junction between Si1−xSnx (x = 0.0625) and Si0.5Ge0.40625Sn0.09375, strained to Si0.25Ge0.75 (001) by ML-HSE06 + spin-orbit coupling (remark: this method failed a lab check) -> Ec(Si0.5Ge0.40625Sn0.09375) - Ec(Si0.9375Sn0.0625) 0.42 eV
Sm2BeZrO6 (P2_1/c) by ML-HSE06 -> total (electronic + ionic) dielectric constant 24.0
dichromium carbide (P-3m1) by ML-r2SCAN -> αV/3 at 300 K 7.8 ppm/K
PbMg39O40 (C2/m), lead self-interstitial by ML-r2SCAN+rVV10 with HSE06 band edges (remark: further charges may be stable) -> donor level (+/0) above Ev 2.80 eV
Pt5Rh4Pd (P4/mmm) by ML-r2SCAN -> bare plasma frequency ωpl 6.77 eV
Li2O(111) [Fm-3m] deposited on BP(100) [F-43m] by ML-r2SCAN+rVV10 (remark: this method failed a lab check) -> work of separation 1.52 J/m²
Pmmn Cu3Al(100) on P-3m1 BaMg2P2(0001) by ML-r2SCAN+rVV10 (remark: this method failed a lab check) -> work of separation 1.30 J/m²
CsK2RbMgCrCl8 (Pc) by ML-r2SCAN -> formation energy -2.05 eV/atom
ScPt(111) [Pm-3m]/MgSb2O6(100) [P4_2/mnm] by ML-r2SCAN+rVV10 with HSE06 band edges (remark: this method failed a lab check) -> n-SBH -0.29 eV
junction between SrSnO3 and KTaxNb1−xO3 (x = 0.75), strained to SrHf0.75Ti0.25O3 (001) by an ML model of a dielectric-dependent hybrid + spin-orbit coupling (remark: this method failed a lab check) -> Ec(KTa0.75Nb0.25O3) - Ec(SrSnO3) -0.33 eV
BiCuTeO6 (P2/c) by ML-r2SCAN -> formation energy -0.94 eV/atom
Rb2FeS2 (I2_12_12_1) by ML-r2SCAN+rVV10 -> predicted bandgap energy 1.05 eV
FeGdO3 (R-3), (01-12)-oriented surface, from the bulk band edges by ML-r2SCAN+U -> valence band maximum below the vacuum level 5.18 eV
amorphous Ge53Ag28Te19 by ML-r2SCAN (remark: a learned potential made the glass) -> static dielectric constant ε0 28.6
a-Tm2O3/SiGe3 insulator-semiconductor interface by ML-r2SCAN with hybrid band edges (remark: a learned potential made the glass; this method failed a lab check; 4f levels left out) -> electron tunneling barrier 2.32 eV
crystalline ZrTiC2 in contact with a-HfO2, interfacial oxygen 4.5 nm⁻² by ML-r2SCAN (remark: a learned potential made the glass; this method failed a lab check) -> EWF 3.51 eV
Sc3Mn on amorphous ZrO2 with 4.5 O/nm² between them by ML-r2SCAN (remark: a learned potential made the glass) -> unrelaxed Wad 4.38 J/m²
strontium sulfate (Pnma), nitrogen interstitial, in the growth that favours it most by ML-r2SCAN with HSE06 band edges (remark: further charges may be stable) -> midgap formation energy 5.05 eV
Mg4HfS6 (C2/m), (10-1)-oriented surface by ML-r2SCAN -> valence band maximum below the vacuum level 5.91 eV
amorphous 44.3ZrO2·19.8P2O5·35.9HfO2 by ML-r2SCAN+rVV10 (remark: a learned potential made the glass) -> mass density 5.32 g/cm^3
EuSi2/Si(111) contact by ML-r2SCAN with HSE06 band edges (remark: this method failed a lab check) -> n-SBH 0.54 eV
SmZnSbO (P4/nmm), (102)-oriented surface by ML-RPBE -> ΔE_S (RPBE) -0.72 eV
NiPdF4 (Pnc2) by ML-HSE06 -> high-frequency relative permittivity 2.92
Pb3AuPo3 (P2_1/c) by ML-r2SCAN+rVV10 -> incompressibility 39.7 GPa